Surrogate-model predictions

a hexagonal MoC (10-10)/AlB2-type YSi2 (11-20) junction was studied in ML-r2SCAN+rVV10, where its ideal work of separation (W_sep) equals 2.78 J/m².
Within ML-r2SCAN+rVV10, R-3m AgInO2(01-12) on P21/c Ba3P14(010) is found to have an ideal work of separation (W_sep) of 0.88 J/m².